Estimates for ideal, clean interfaces

At the estimated r2SCAN+rVV10 level, Pnnm PtO2(110) on R-3 Ba2BiSbO6(01-12) shows a work of separation per unit area of 1.19 J/m².
According to estimated r2SCAN+rVV10, I4/mmm In(001) on I4/mmm La2O2Te(103) (remark: this method failed a lab check: work of separation) has a work of separation per unit area of 0.63 J/m².